Machine-learning estimates, not calculations

{"compound": "monoclinic HfO2", "system": "nearest-neighbor pair of interstitial nitrogen and an Y_Hf substitution", "method": "ML-HSE06", "stabilization energy of the pair in Y_Hf(0) + N_i(+3) → Y_Hf–N_i(+3) [eV]": 0.71}
{"compound": "β-Ga2O3", "system": "complex of a single Ga interstitial and substitutional Sn on the Ga site at nearest-neighbour separation", "method": "estimated HSE06", "binding energy (attraction positive) for Sn_Ga(+1) + Ga_i(+1) → Sn_Ga–Ga_i(+2) [eV]": -0.23}
{"compound": "diamond-cubic Ge", "system": "Sn_Ge substitution paired with Te at a Ge site", "method": "ML-HSE06", "binding energy (positive if they attract) (Sn_Ge(0) + Te_Ge(+2) → Sn_Ge–Te_Ge(+2)) [eV]": 0.06}
{"compound": "α-quartz SiO2", "space_group": "P3221", "system": "complex of carbon replacing an oxygen atom and a Se_O substitution", "method": "ML-estimated HSE06", "binding energy (positive if they attract) (C_O(+2) + Se_O(0) → C_O–Se_O(+2)) [eV]": 2.16}
{"compound": "zinc-blende InP", "system": "B substituting for In and Cu on the In sublattice side by side", "method": "ML-HSE06", "pair binding energy for a Fermi level at the valence band's top [eV]": 0.09}
{"compound": "hexagonal La2O3", "system": "Sn_La substitutional defect adjacent to K at an interstitial site", "method": "ML-predicted HSE06", "binding energy of the complex formed via Sn_La(-1) + K_i(+1) → Sn_La–K_i(0) [eV]": 0.49}
{"compound": "diamond", "system": "beryllium on the carbon site paired with a Ru_C substitution", "method": "ML-estimated HSE06", "binding energy in the neutral charge state [eV]": 7.41}
{"compound": "c-BN", "system": "N vacancy paired with vanadium in an interstitial position", "method": "ML-HSE06", "pairing energy ((V_N–vanadium_i)^{+} from V_N^{+} + vanadium_i^{0}, isolated defects minus complex) [eV]": 4.37}
{"compound": "HfZrO4", "space_group": "Pc", "system": "zinc atom occupying a hafnium site paired with a missing zirconium atom, an ordered alloy", "method": "ML-estimated HSE06", "reaction energy gain for Zn_Hf(-2) + v_Zr(0) → Zn_Hf–v_Zr(-2) [eV]": 0.79}
{"compound": "wurtzite GaN", "space_group": "P63mc", "system": "single N vacancy paired with the F_N substitutional defect at nearest-neighbour distance", "method": "estimated HSE06", "pair binding energy (F_N(0) + v_N(-1) → F_N–v_N(-1)) [eV]": 0.88}
{"compound": "bixbyite In2O3", "space_group": "Ia-3", "system": "Mg atom occupying an In site next to S on the O site", "method": "ML-HSE06", "pair binding energy at total charge +1 [eV]": 1.42}
{"compound": "α-Al2O3", "system": "substitutional Sn on the Al sublattice beside substitutional Se on the O sublattice", "method": "surrogate HSE06", "binding energy (positive if they attract) (Se_O(0) + Sn_Al(+1) → Se_O–Sn_Al(+1)) [eV]": 0.35}
{"compound": "ZrSiO4", "space_group": "I41/amd", "system": "S_O substitution next to a zirconium interstitial", "method": "estimated HSE06", "Fermi-level-dependent binding energy at mid-gap [eV]": 0.6}
{"compound": "ceria (CeO2)", "space_group": "Fm-3m", "system": "single Mg atom replacing Ce in the first coordination shell of Sc occupying one Ce site", "method": "ML-estimated HSE06", "charge-neutral pair binding energy [eV]": 1.01}
{"compound": "cassiterite (SnO2)", "system": "vanadium at an interstitial site neighboring a substitutional Ga impurity at the Sn site", "method": "estimated HSE", "pairing energy (Ga_Sn^1- + vanadium_i^3+ -> (Ga_Sn-vanadium_i)^2+, > 0 is attractive) [eV]": 2.02}
{"compound": "wurtzite ZnO", "space_group": "P63mc", "system": "Sn_Zn-Ni_i pair", "method": "estimated HSE06", "complex binding energy with E_F at mid-gap [eV]": -0.93}
{"compound": "rhombohedral perovskite LaAlO3", "system": "one Na atom in place of a host La atom next to Ti substituting for La", "method": "surrogate HSE06", "energy lowering upon pairing, Na_La(-2) + Ti_La(+1) → Na_La–Ti_La(-1) [eV]": 0.48}
{"compound": "4H-SiC", "system": "single Cl atom replacing Si directly beside H at an interstitial site", "method": "ML-predicted HSE06", "binding energy (positive if they attract) (Cl_Si(0) + H_i(-1) → Cl_Si–H_i(-1)) [eV]": 1.39}
{"compound": "litharge-type SnO", "system": "one Si atom in place of a host Sn atom adjacent to F on the O sublattice", "method": "estimated HSE06", "binding energy, neutral complex from neutral partners [eV]": 0.08}
{"compound": "zinc-blende GaAs", "system": "Be on the Ga site next to In at a Ga site", "method": "ML-estimated HSE06", "binding energy (positive if they attract) (between neutral defects) [eV]": 0.02}
{"compound": "monoclinic ZrO2", "space_group": "P21/c", "system": "first-neighbour pair formed by substitutional S on the O site and Mg on the Zr sublattice", "method": "surrogate HSE06", "charge-neutral pair binding energy [eV]": 3.1}
{"compound": "rutile (TiO2)", "system": "complex of substitutional fluorine on the oxygen sublattice and selenium in place of one oxygen atom", "method": "ML-estimated HSE06", "neutral binding energy [eV]": 0.07}
{"compound": "wurtzite BeO", "system": "extra Co atom between lattice sites as a nearest neighbour of the C_O substitutional defect", "method": "surrogate HSE06", "binding energy of the pair in charge state -1 [eV]": 2.89}
{"compound": "diamond cubic Si", "space_group": "Fd-3m", "system": "Sb on Si's site next to interstitial Co", "method": "ML-HSE06", "neutral binding energy [eV]": 0.06}